Provenance: each value below was estimated by a machine-learned model emulating the named method, and none was calculated or measured. Some random noise has been added.

The ML-predicted hybrid DFT (HSE06) association energy for neutral pair from neutral constituents (positive = bound) for a defect pair of a Cu interstitial defect and a vanadium interstitial defect in zinc-blende SiGe (an ordered alloy) is 0.48 eV.
System: a vacant Ge site complexed with a Sc interstitial (Va_Ge–Sc_i) in zinc blende Si0.5Ge0.5 (ordered alloy structure); functional: ML-predicted hybrid DFT (HSE06); binding energy (positive if they attract) (between neutral defects): 2.71 eV.
Method: ML-predicted hybrid DFT (HSE06); property: neutral-interstitial binding energy; structure: an extra Ru atom between lattice sites added to a single BiV defect in silicon; value: 3.0 eV.
Modelling the defect in α-germanium made by adding an interstitial Zn atom to the vacancy-dopant cluster C4V (remark: all defects neutral) with ML-predicted hybrid DFT (HSE06), one finds that the interstitial-to-cluster binding energy is about 4.27 eV.
ML-predicted hybrid DFT (HSE06) binding energy (positive if they attract) (between neutral defects) for Ag on Si's site next to Cd on Si's site in diamond cubic Si (Fd-3m): 0.9 eV.
We report the ML-predicted hybrid DFT (HSE06) incremental binding energy (separate cluster and interstitial minus the combined complex, all neutral) for a single Si3V defect in diamond-cubic Ge after capturing the Co interstitial as about 4.2 eV.
ML-predicted hybrid DFT (HSE06) incremental binding energy (separate cluster and interstitial minus the combined complex, all neutral) for an interstitial Mn atom trapped by the SV complex in diamond cubic Si: 2.71 eV.
Turning to the Sc-P pair (Sc_Si–P_Si) in zinc-blende SiGe (atomically ordered alloy), the ML-predicted hybrid DFT (HSE06) pairing energy (positive = bound) for neutral pair from neutral constituents amounts to about 1.16 eV.
